Properties predicted by machine learning for known or invented materials (not simulated directly).

ML-DFT (PBEsol) predicts that Y₃HfAl₉Ni₃ (space group Pmma, No. 51) has an estimated energy band gap of 0.00 eV.